| formula | space group | case | theory | remark | result |
|---|---|---|---|---|---|
| a-SnO2–ZnO–In2O3 (85 mol% SnO2, 11.4 mol% ZnO, 3.6 mol% In2O3) | - | - | ML-r2SCAN+rVV10 | a learned potential made the glass | mass density (ρ) 6.54 g/cm3 |
| tetragonal YGa3O6 | I41/acd, #142 | O vacancy | ML-HSE06 | further charges may be stable | (+1/0) level relative to the valence band maximum 3.25 eV |
| orthorhombic PtAl2 | C2221, #20 | - | ML-r2SCAN | - | elastic shear modulus 62 GPa |
| tetragonal CaGeP2 | I-42d, #122 | temperature: 300 | ML-r2SCAN+rVV10 | - | lattice contribution to the thermal conductivity at 300 K (directional average, single isotope per element, r2SCAN + BTE) 1.55 W/m·K |
| monoclinic FeCr2N3 | C2/m, #12 | Fe-on-N antisite | ML-r2SCAN with HSE06 band edges | further charges may be stable | (+1/0) level relative to the valence band maximum 1.25 eV |
| 1L HfSe2 in contact with Tl(10-10) | - | - | ML-r2SCAN+rVV10 with HSE06 band edges | this method failed a lab check | electron barrier height 0.18 eV |
| P4/nmm SrHBr(001) on P4/mbm RbAlF4(001) | - | - | ML-r2SCAN+rVV10 | this method failed a lab check | work of separation (WoS) 0.12 J/m^2 |
| monoclinic KCu3Sb2 | C2/m, #12 | - | ML-r2SCAN | - | plasma frequency ωp 3.63 eV |
| orthorhombic CuNiPdO4 | Imma, #74 | calculated at 300 K | ML-r2SCAN+U | - | lattice thermal conductivity κ_pure of isotopically pure material 18.3 W/m·K |
| GaAs1−xSbx (x = 0.8125)/GaSb heterojunction, strained to GaAs (110) | - | - | ML-HSE06 + SOC | this method failed a lab check | ΔEv (GaAs0.1875Sb0.8125 relative to GaSb) -0.16 eV |
| Ga2AsSb with an a-Sm0.9La0.1O1.5 overlayer | - | - | ML-r2SCAN with hybrid band edges | a learned potential made the glass; this method failed a lab check; 4f levels left out | ΔEc (Sm0.9La0.1O1.5 relative to Ga2AsSb) 2.13 eV |
| Pd3CuRu4 | P4/mmm | - | ML-r2SCAN | - | plasma frequency ωp 5.77 eV |